Task: estimate the ML-r²SCAN result for the (100) surface of Mg4Te3S [Pmm2].
Answer: specific surface energy 0.43 J m-2

Task: estimate the ML-r²SCAN+rVV10 result for 88PbO-12HfO₂ glass (mol%) (remark: a learned potential made the glass).
Answer: formation energy per atom -1.62 eV atom⁻¹

Q: What does ML-r²SCAN give for (Ra,Sr)Ox-inserted amorphous SiO₂/HfO₂ (inserted cations: 75% Ra, 25% Sr) (remark: a learned potential made the glass; this method failed a lab check; the HfO2 is largely crystalline)?
A: The ΔVt is -1.187 V.

Task: estimate the ML-r²SCAN+rVV10 result for bilayer PClO4(OH) (remark: this method failed a lab check).
Answer: energy per unit area required to separate the layers 0.231 J m-2

Q: What does ML-r²SCAN give for orthorhombic NiCrC [Pbcm]?
A: The estimated band-gap energy is 0.00 eV.

Q: What does ML-r²SCAN give for Dy2Al2In2Cu4O11 [P31m]?
A: The E_f is -2.24 eV atom⁻¹.

Task: estimate the ML-HSE06 with spin–orbit coupling result for a GaN/Mg₀.₃₇₅Zn₀.₆₂₅O heterostructure, coherently strained to (0001)-oriented GaN (remark: this method failed a lab check).
Answer: Ec(Mg₀.₃₇₅Zn₀.₆₂₅O) - Ec(GaN) 0.14 eV

Task: estimate the ML-HSE06 with spin–orbit coupling result for a Cd₀.₀₆₂₅Mg₀.₉₃₇₅Se/Ge heterostructure, coherently strained to (110)-oriented InAs (remark: this method failed a lab check).
Answer: Ev(Cd₀.₀₆₂₅Mg₀.₉₃₇₅Se) - Ev(Ge) -2.26 eV